1. crystalline Ru3Ir on amorphous Al2O3 with 7 O/nm² between them: ML-r2SCAN meta-GGA (remark: a learned potential made the glass; this method failed a lab check) EWF 6.25 eV
2. Ba3Lu gate electrode on ZrO2: ML-r2SCAN meta-GGA (remark: a learned potential made the glass; this method failed a lab check) EWF 3.55 eV